Predictions of a model fitted to DFT for possibly hypothetical materials (not calculations)

ML-r²SCAN+rVV10 with HSE06 band edges predicts that SrMg2Bi2 (0001) (P-3m1) with a zirconia (001) (P42/nmc) overlayer has a VBM of the film relative to the substrate of -5.27 eV.
ML-r²SCAN+rVV10 with HSE06 band edges predicts that potassium sulfate (010) (Pnma) with a lead selenide (110) (Fm-3m) overlayer has a VBM of the film relative to the substrate of 3.55 eV.